Output of a DFT surrogate for possibly hypothetical materials (not simulated directly).

Formula  Space group  System  Functional  Remark  Result
tetragonal Ga$_2$Pt$_2$Ba  I4/mmm  neutral Pt vacancy, μ_Pt at the Pt-rich limit  ML-r2SCAN meta-GGA  -  formation enthalpy 1.67 eV
monoclinic Ge$_4$H$_7$N$_5$As$_2$  P2$_1$/c  -  ML-r²SCAN+rVV10  -  m$_e$* 0.67 mₑ
orthorhombic UCe$_2$S$_6$  Immm  native S interstitial  ML-r²SCAN with HSE06 band edges  further charges may be stable  (0/1-) CTL above the VBM 1.01 eV
orthorhombic Pt$_2$Ni$_3$La  Cmmm  -  ML-r2SCAN meta-GGA  -  formation energy from the elements -0.57 eV per atom
cubic AgRhBaH$_6$(2 1 1) slab  F$\bar{4}$3m  from the bulk band edges  ML-HSE06 hybrid DFT  -  ionization energy 5.73 eV
tetragonal ErPO$_4$ (erbium(III) phosphate)  I4$_1$/amd  T = 300 K  ML-r2SCAN meta-GGA  -  isotopically pure lattice thermal conductivity 16.6 W m⁻¹ K⁻¹
rhombohedral Sc$_2$PFe  R$\bar{3}$m  -  ML-r²SCAN, quasi-harmonic to first order  -  r²SCAN orientation-averaged coefficient of linear thermal expansion at room temperature 10.6 10⁻⁶/K
orthorhombic Al$_4$In$_4$PAs$_7$  P222$_1$  -  ML-r²SCAN+rVV10  -  K$_0$ 70 GPa